Learned estimates of DFT results for possibly hypothetical materials.

film of MnIr(101) on hexagonal CuAlO$_{2}$(10-10) | ML-r2SCAN+rVV10 (remark: this method failed a lab check) | work of separation 1.56 J/m²